| Crystal | Space group | Method | Photon energy hν at the 10 per micron onset of direct absorption [eV] |
|---|---|---|---|
| NiZn3O4 | Pmn21 | ML-r2SCAN shifted to the HSE06 gap | 3.2 |
| SbTe2O8 | Cm | ML-r2SCAN shifted to the HSE06 gap | 3.0 |
| orthorhombic ordered Cs0.5Li0.5Br | Cmcm, #63 | ML-r2SCAN+rVV10 shifted to the HSE06 gap | 6.7 |
| orthorhombic Cs2Pd3Se4 | Fddd, #70 | ML-r2SCAN+rVV10 shifted to the HSE06 gap | 2.4 |
| tetragonal BiH12C16N10Cl | I-4, #82 | ML-r2SCAN+rVV10 shifted to the HSE06 gap | 4.4 |
| orthorhombic Ca2CdMoN4 | Pmn21, #31 | ML-r2SCAN shifted to the HSE06 gap | 3.7 |
| monoclinic KLa5O13V2 | C2/m, #12 | ML-r2SCAN shifted to the HSE06 gap | 5.2 |
| orthorhombic CeGaS3 | Cmcm, #63 | ML-r2SCAN+U shifted to the HSE06 gap | 4.7 |
| rhombohedral LiSTeY | R3m, #160 | ML-r2SCAN shifted to the HSE06 gap | 3.1 |
| triclinic AgH6Sr2 | P-1, #2 | ML-r2SCAN shifted to the HSE06 gap | 2.0 |
| rhombohedral AlCrO6Sc2 | R3, #146 | ML-r2SCAN+U shifted to the HSE06 gap | 5.8 |
| triclinic C9H14N2O2Al | P-1, #2 | ML-r2SCAN+rVV10 shifted to the HSE06 gap | 4.0 |
| rhombohedral CaHf2Li2O6 | R-3, #148 | ML-r2SCAN+rVV10 shifted to the HSE06 gap | 6.9 |
| Sc4Be5Al6Te20 | Pmm2 | ML-r2SCAN+rVV10 shifted to the HSE06 gap | 2.5 |
| monoclinic F4NiRa | Cc, #9 | ML-r2SCAN+U shifted to the HSE06 gap | 7.0 |
| tetragonal GeO4Rb4 | P-421c, #114 | ML-r2SCAN shifted to the HSE06 gap | 5.4 |
| monoclinic Cu2Hf3O8 | C2/m, #12 | ML-r2SCAN+U shifted to the HSE06 gap | 4.1 |
| CaAlGaO4 | P21/c | ML-r2SCAN shifted to the HSE06 gap | 6.4 |
| monoclinic N9Sn3VZn5 | P21, #4 | ML-r2SCAN shifted to the HSE06 gap | 3.1 |
| monoclinic Ca2S3 | Cm, #8 | ML-r2SCAN+rVV10 shifted to the HSE06 gap | 3.7 |
| triclinic BaCa2Sr6Te9 | P1, #1 | ML-r2SCAN+rVV10 shifted to the HSE06 gap | 3.3 |
| orthorhombic C2S10Sr2Th3Zr3 | Cmc21, #36 | ML-r2SCAN shifted to the HSE06 gap | 2.3 |
| BeMoS4 | Cmm2 | ML-r2SCAN+rVV10 shifted to the HSE06 gap | 2.3 |
| trigonal K6OSe2 | P-3m1, #164 | ML-r2SCAN+rVV10 shifted to the HSE06 gap | 3.7 |
| orthorhombic CaLiSb | Pnma, #62 | ML-r2SCAN shifted to the HSE06 gap | 2.5 |
| trigonal F6Na2Po | P-3m1, #164 | ML-r2SCAN shifted to the HSE06 gap + spin-orbit coupling | 5.1 |
| triclinic C12H15Br3O4 | P1, #1 | ML-r2SCAN+rVV10 shifted to the HSE06 gap | 5.4 |
| monoclinic LaN3W | Pm, #6 | ML-r2SCAN shifted to the HSE06 gap | 2.6 |
| monoclinic ordered RbTl3Sn1.5Ge0.5F8 | P21/m, #11 | ML-r2SCAN shifted to the HSE06 gap | 4.0 |
| hexagonal GaS3Tl | P61, #169 | ML-r2SCAN shifted to the HSE06 gap | 3.2 |
| CsTlCr2O8 | P-3 | ML-r2SCAN shifted to the HSE06 gap | 3.8 |
| orthorhombic AlLiO12V4 | Pbcn, #60 | ML-r2SCAN shifted to the HSE06 gap | 4.4 |